Properties predicted by machine learning for possibly hypothetical materials:

Calculations on amorphous Ta₀.₁₅Sb₀.₄₁Te₀.₂₄S₀.₂ with ML-r2SCAN+rVV10 (remark: a learned potential made the glass) yield a formation energy relative to the pure elements of -0.21 eV atom⁻¹.
With ML-r2SCAN+rVV10, we obtain for amorphous yttrium scandium zirconium magnesium oxynitride (Sc/(Y+Sc+Zr+Mg) = 0.3, Zr/(Y+Sc+Zr+Mg) = 0.1, Mg/(Y+Sc+Zr+Mg) = 0.05, N/(N+O) = 0.17) (remark: a learned potential made the glass) a formation energy relative to the pure elements of -3.37 eV atom⁻¹.
Calculations on amorphous In₀.₃₄Zn₀.₃₁Sn₀.₂₆Hf₀.₀₉O₁.₅₂ with ML-r2SCAN+rVV10 (remark: a learned potential made the glass) yield a formation energy relative to the pure elements of -1.93 eV atom⁻¹.
Calculations on amorphous Hf₀.₃₅Al₀.₃₄Mg₀.₂₈Y₀.₀₃O₁.₅₃₅ with ML-r2SCAN+rVV10 (remark: a learned potential made the glass) yield a formation energy relative to the pure elements of -3.39 eV atom⁻¹.
With ML-r2SCAN+rVV10, we obtain for amorphous Al₀.₆₆Na₀.₁₃P₀.₁₁Ta₀.₁O₁.₅₈ (remark: a learned potential made the glass) a formation energy relative to the pure elements of -3.02 eV atom⁻¹.
With ML-r2SCAN+rVV10, we obtain for amorphous Co54Ta46 oxide (remark: a learned potential made the glass) a formation energy relative to the pure elements of -2.52 eV atom⁻¹.
Calculations on amorphous Zn₀.₅₅In₀.₃₅W₀.₁O₁.₃₇₅ with ML-r2SCAN+rVV10 (remark: a learned potential made the glass) yield a formation energy relative to the pure elements of -1.75 eV atom⁻¹.
With ML-r2SCAN, we obtain for Ni₀.₉₂Zn₀.₀₅Sr₀.₀₃ glass (remark: a learned potential made the glass) a formation energy relative to the pure elements of 0.11 eV atom⁻¹.
With ML-r2SCAN+rVV10, we obtain for amorphous silicon barium oxynitride (Ba/(Si+Ba) = 0.35, N/(N+O) = 0.66) (remark: a learned potential made the glass) a formation energy relative to the pure elements of -1.85 eV atom⁻¹.
With ML-r2SCAN+rVV10, we obtain for amorphous Hf₀.₃₈Ta₀.₃₇Si₀.₂₅O₂.₁₈₅ (remark: a learned potential made the glass) a formation energy relative to the pure elements of -3.24 eV atom⁻¹.
Calculations on amorphous Nb₀.₇₈Pb₀.₂₂O₂.₁₇ with ML-r2SCAN+rVV10 (remark: a learned potential made the glass) yield a formation energy relative to the pure elements of -2.64 eV atom⁻¹.
With ML-r2SCAN+rVV10, we obtain for amorphous Si–C–N (85 at.% Si, 4 at.% C and 11 at.% N, ρ = 2.309 g/cm³) (remark: a learned potential made the glass) a formation energy relative to the pure elements of 0.10 eV atom⁻¹.
With ML-r2SCAN+rVV10, we obtain for amorphous Zn₀.₇₃Ge₀.₁₈Al₀.₀₅Ga₀.₀₄O₁.₂₂₅ (remark: a learned potential made the glass) a formation energy relative to the pure elements of -1.72 eV atom⁻¹.
Calculations on amorphous Si56Al41B3 oxide with ML-r2SCAN+rVV10 (remark: a learned potential made the glass) yield a formation energy relative to the pure elements of -3.01 eV atom⁻¹.
Calculations on amorphous In₀.₃₇Sn₀.₃₇Ga₀.₂₆O₁.₆₉ with ML-r2SCAN+rVV10 (remark: a learned potential made the glass) yield a formation energy relative to the pure elements of -1.82 eV atom⁻¹.
Calculations on amorphous Al₀.₃₈Te₀.₁₈Se₀.₂₁S₀.₂₃ with ML-r2SCAN+rVV10 (remark: a learned potential made the glass) yield a formation energy relative to the pure elements of -0.77 eV atom⁻¹.
With ML-r2SCAN+rVV10, we obtain for amorphous Al₀.₆Ti₀.₃₂W₀.₀₈O₁.₇₈ (remark: a learned potential made the glass) a formation energy relative to the pure elements of -3.13 eV atom⁻¹.
Calculations on amorphous Nb₀.₅₅Zr₀.₄₅O₂.₂₇₅ with ML-r2SCAN+rVV10 (remark: a learned potential made the glass) yield a formation energy relative to the pure elements of -3.19 eV atom⁻¹.
Calculations on amorphous Ge13S87 with ML-r2SCAN+rVV10 (remark: a learned potential made the glass) yield a formation energy relative to the pure elements of -0.05 eV atom⁻¹.
With ML-r2SCAN+rVV10, we obtain for amorphous Ti74Al13Si13 oxide (remark: a learned potential made the glass) a formation energy relative to the pure elements of -3.23 eV atom⁻¹.
Calculations on amorphous Hf₀.₅Ge₀.₀₉Sb₀.₂₁S₀.₂ with ML-r2SCAN+rVV10 (remark: a learned potential made the glass) yield a formation energy relative to the pure elements of -0.77 eV atom⁻¹.
With ML-r2SCAN+rVV10, we obtain for amorphous As₀.₀₈Te₀.₆₄Se₀.₂₈ (remark: a learned potential made the glass) a formation energy relative to the pure elements of 0.10 eV atom⁻¹.
Calculations on amorphous Zn₀.₈₄Ga₀.₁₁Mg₀.₀₅O₁.₀₅ with ML-r2SCAN+rVV10 (remark: a learned potential made the glass) yield a formation energy relative to the pure elements of -1.65 eV atom⁻¹.
Calculations on amorphous In₀.₂₃Ge₀.₄₄Te₀.₃₃ with ML-r2SCAN+rVV10 (remark: a learned potential made the glass) yield a formation energy relative to the pure elements of -0.02 eV atom⁻¹.
With ML-r2SCAN+rVV10, we obtain for amorphous hafnium aluminum oxynitride (Al/(Hf+Al) = 0.2, N/(N+O) = 0.43) (remark: a learned potential made the glass) a formation energy relative to the pure elements of -2.74 eV atom⁻¹.
Calculations on amorphous Ba₀.₄₈Zn₀.₂₇Si₀.₂₅O₁.₂₅ with ML-r2SCAN+rVV10 (remark: a learned potential made the glass) yield a formation energy relative to the pure elements of -2.79 eV atom⁻¹.
Calculations on amorphous Ta49La29Hf22 oxide with ML-r2SCAN+rVV10 (remark: a learned potential made the glass) yield a formation energy relative to the pure elements of -3.43 eV atom⁻¹.
Calculations on amorphous As₀.₂₃Sb₀.₄₁S₀.₃₆ with ML-r2SCAN+rVV10 (remark: a learned potential made the glass) yield a formation energy relative to the pure elements of -0.04 eV atom⁻¹.
With ML-r2SCAN+rVV10, we obtain for amorphous C55Al24N14H7 at 2.664 g/cm³ (remark: a learned potential made the glass) a formation energy relative to the pure elements of -0.04 eV atom⁻¹.
With ML-r2SCAN+rVV10, we obtain for amorphous Al₀.₆₆Zn₀.₂₂Bi₀.₁₂O₁.₃₉ (remark: a learned potential made the glass) a formation energy relative to the pure elements of -2.69 eV atom⁻¹.
With ML-r2SCAN+rVV10, we obtain for amorphous Sb29Se36Te24S11 (remark: a learned potential made the glass) a formation energy relative to the pure elements of -0.08 eV atom⁻¹.
Calculations on amorphous Si₀.₄₇La₀.₃₁Zr₀.₁₅B₀.₀₇O₁.₈₁ with ML-r2SCAN+rVV10 (remark: a learned potential made the glass) yield a formation energy relative to the pure elements of -3.33 eV atom⁻¹.